Estimates, from a fitted model

Columns: ML-estimated band-gap energy [eV]; ML-estimated thermal conductivity [W/mK]; ML-estimated bulk modulus [GPa]; ML-estimated formation energy [eV/atom]; ML-estimated highest Raman-active frequency [cm⁻¹]
KLuS1.84Se0.16 = 3.81 2.90 49.2 -2.1 287
As1 Au1 O4 = 2.69 7.0 24.2 -0.8 887
Na2Hg(GeSe3)2 = 2.19 0.63 23.4 -0.59 324
Lu2O2.1S0.9 = 4.68 7.7 137 -3.6 503
P63/mmc B0.04C0.96 = 3.03 108 122 0.03 1794
Cd1 Dy1 Na1 Te3 = 1.68 0.81 27.3 -1.1 171
Al0.3In0.7N = 2.01 21.8 153 -0.53 715
Ga1 La4 Li1 S8 = 2.83 1.12 63 -2.1 417
Nd2Mo3S12 = 1.75 1.41 39.3 -1.0 497
Al1.6Ga0.4O3 = 7.46 10.9 220 -3.2 818
RbBiGeSe4 = 1.44 0.51 18.3 -0.61 283
Li0.4K0.6Fe2I3O13 = 2.18 2.32 51 -0.8 879
Be0.2Mg0.8F2 = 11.73 9.1 92 -3.8 703
Cs2AgBi0.49Sb0.51Br6 = 2.14 0.332 23.0 -1.2 189
Cl6 Cs2 K1 Sb1 = 3.19 0.417 15.4 -1.8 281
P-1 N2Yb4O11 = 3.65 2.94 101 -2.4 1291
NbS0.95NCl0.05 = 1.44 6.9 105 -1.1 704
Rb2SnBr1.8I1.2Cl3 = 2.30 0.489 12.3 -1.5 285
Br2 O2 Sr2 Zn1 (I4/mmm, tetragonal) = 3.52 1.81 51 -2.5 467
Bi1.81In0.19Se3 = 0.61 0.66 42.4 -0.34 184
Ca2 K4 O9 P2 = 5.93 1.73 54 -2.8 1074
I-4 CuFeSiTe4 = 0.75 1.86 32.9 -0.19 358
SiH0.102S0.8O1.251 = 5.59 5.3 23.4 -2.1 1481
As3 B3 Ir1 (Cm, monoclinic) = 1.21 23.8 152 -0.22 741